Properties predicted by machine learning:

| compound | method | remark | electron barrier [eV] |
|---|---|---|---|
| amorphous Ti0.8Hf0.2O2 on SiGe | ML-r²SCAN with hybrid band edges | a learned potential made the glass; this method failed a lab check | 0.60 |
| amorphous Zr0.7La0.3O1.85 on Ge | ML-r²SCAN with hybrid band edges | a learned potential made the glass; this method failed a lab check | 2.43 |
| a-Ga0.7Al0.3O1.5 deposited on 4H-SiC | ML-r²SCAN with hybrid band edges | a learned potential made the glass; this method failed a lab check | -0.61 |
| a-Ta0.7Ho0.3O1.34N0.57 deposited on GaN | ML-r²SCAN with hybrid band edges | a learned potential made the glass; this method failed a lab check; 4f levels left out | 0.76 |